## CuAsTe2 (I-42d), Y on Cu's site, in the growth that favours it most
ML-r2SCAN+rVV10 with HSE06 band edges results
remark: further charges may be stable
defect formation energy at mid-gap: 2.4 eV

## monoclinic NiTc2O8 (C2/m)
ML-r2SCAN+U+rVV10 and HSE06 results
εs: 5.6

## trigonal Ca3N2 (P-3)
ML-r2SCANh results
E_form: -0.9 eV per atom

## C24H20N2Be6 (P-1)
ML-r2SCAN+rVV10 results
hole effective mass mp*: 5 mₑ

## tetragonal MgTiCu2Bi2 (I-42d), T = 300 K
ML-r²SCAN results
lattice thermal conductivity κ_pure of isotopically pure material: 4 W m-1 K-1

## amorphous Sr59Ta41 oxide
ML-r2SCAN with HSE06's shift results
remark: a learned potential made the glass; this method failed a lab check
estimated optical band gap (Tauc): 5.2 eV

## Cu3Sn2Ge3P6 (I-43m), As on P's site, in the growth that favours it most
ML-r2SCAN with HSE06 band edges results
remark: further charges may be stable
defect formation energy at mid-gap: 0.0 eV

## Sr0.5Pb0.5SnO3–Na0.5Ag0.5Nb0.25Sb0.75O3 heterointerface (substrate: Sr0.5Ca0.5Hf0.25Sn0.75O3(001))
an ML model of a dielectric-dependent hybrid with spin–orbit coupling results
remark: this method failed a lab check
CBO (Na0.5Ag0.5Nb0.25Sb0.75O3 relative to Sr0.5Pb0.5SnO3): -0.9 eV

## a-ZrO2–Al3Re interface
ML-r²SCAN results
remark: a learned potential made the glass; this method failed a lab check
Φm,eff: 3.7 eV

## Y2MgSnO6 (P-1)
ML-r²SCAN results
εs: 15

## hexagonal CaMgSi (P-62m)
ML-r²SCAN results
modulus of elasticity in shear: 47 GPa

## monoclinic ZrNpS21O12(010) surface (Pm)
ML-r2SCAN+rVV10 results
surface energy σ: 0.2 J m-2